Properties predicted by machine learning for real and hypothetical materials (not calculations):

crystal  space group  functional  predicted electronic band gap Eg with SOC included [eV]
UGd₂Na₃Se₆  C2/m, no. 12  ML-r2SCAN+rVV10  0.28